Surrogate-model predictions:

Calculations on In(101) on W2C(111) (ζ-Fe2N structure) with ML-r2SCAN+rVV10 yield an interfacial spacing d of 1.6 Å.
Calculations on Mn3RhZn4 [Pmmm] with ML-r2SCAN yield a highest spin moment in any atom-centred sphere of 3.8 μ_B.